# Values estimated by a neural network for real and hypothetical materials (not simulated directly)

compound & symmetry & theory & formation energy per atom [eV per atom] \\
\hline
triclinic Be2Fe2SiGe & P-1, triclinic & ML-DFT-r2SCAN & -0.03 \\
rhombohedral Ti2BiSb & R-3m, rhombohedral & ML-r²SCAN+rVV10 & -0.38 \\
orthorhombic GeB2O4 & Pbcn, orthorhombic & ML-DFT-r2SCAN & -2.10 \\
monoclinic Li4GaSbO6 & C2, monoclinic & ML-DFT-r2SCAN & -2.10 \\
hexagonal Sc2PtIn & P6_3/mmc, hexagonal & ML-DFT-r2SCAN & -0.90 \\
rhombohedral CsIrCl6 & R-3m, rhombohedral & ML-r²SCAN+rVV10 & -1.07 \\
orthorhombic CoSnTa2O8 & Cmmm, orthorhombic & ML-r²SCAN+U+rVV10 & -2.59 \\
trigonal KGeNbO5 & P-3m1, trigonal & ML-r²SCAN+rVV10 & -2.43 \\